Machine-learning estimates, not calculations

ML-r2SCAN+rVV10 run on NbAs₂(001) (C2/m) on top of MoO₂(010) (P2₁/c) finished: work of separation = 2 J/m²
ML-r2SCAN+rVV10 run on NdPt₂(110) (Fd-3m) on top of RbNdO₂(10-14) (R-3m) (remark: this method failed a lab check: work of separation) finished: work of separation = 1.22 J/m²
ML-r2SCAN+rVV10 run on CaGa₄O₇(20-1) (C2/c) on top of MgO(100) (Fm-3m) finished: work of separation = 0.96 J/m²
ML-r2SCAN+rVV10 run on TaGe₂(10-10) (P6₂22) on top of VN(100) (Fm-3m) finished: work of separation = 2.14 J/m²
ML-r2SCAN+rVV10 run on HfTe₅(010) (Cmcm) on top of Ti₃SiC₂(0001) (P6₃/mmc) finished: work of separation = 2.44 J/m²
ML-r2SCAN+rVV10 run on TaS₂(0001) (P6₃/mmc) on top of La₂O₃(0001) (P-3m1) (remark: this method failed a lab check: work of separation) finished: work of separation = 0.69 J/m²
ML-r2SCAN+rVV10 run on GaS(0001) (P6₃/mmc) on top of Pb₃O₄(110) (Pbam) finished: work of separation = 0.27 J/m²
ML-r2SCAN+rVV10 run on Fm-3m TbTe(100) on P-4m2 CdZnTe2(100) [zincblende (110)] (remark: this method failed a lab check: work of separation) finished: work of separation = 0.68 J/m²
ML-r2SCAN+rVV10 run on P4/mmm TaRu(101) on P21/c La2Si2O7(011) (remark: this method failed a lab check: work of separation) finished: work of separation = 1.54 J/m²
ML-r2SCAN+rVV10 run on MgTe(10-10) (P6₃mc) on top of KHoS₂(10-14) (R-3m) finished: work of separation = 0.56 J/m²
ML-r2SCAN+rVV10 run on R-3m Ti8C5(0001) on Fm-3m LaH2(111) finished: work of separation = 2.7 J/m²
ML-r2SCAN+rVV10 run on TiO₂(001) (brookite type)/Ce(111) interface (remark: this method failed a lab check: a work of adhesion's change between two substrates) finished: work of separation = 2.33 J/m²
ML-r2SCAN+rVV10 run on SrSn(001) (Cmcm) on top of Ti₅Al₂C₃(0001) (R-3m) finished: work of separation = 2.01 J/m²
ML-r2SCAN+rVV10 run on PaIr₃(100) (Pm-3m) on top of PrH₂(111) (Fm-3m) finished: work of separation = 3.46 J/m²
ML-r2SCAN+rVV10 run on BaSnO₃(100) (Pm-3m) on top of SrCuAs(10-10) (P6₃/mmc) finished: work of separation = 1.61 J/m²
ML-r2SCAN+rVV10 run on Pd₂Si(0001) (P-62m) on top of Nb₃B₄(001) (Immm) finished: work of separation = 3.97 J/m²